# Approximate values from a learned model for real and hypothetical materials

With ML-HSE06 hybrid DFT, we obtain for MoNiGe2 (R3) a predicted band gap with spin-orbit coupling of 0.02 eV.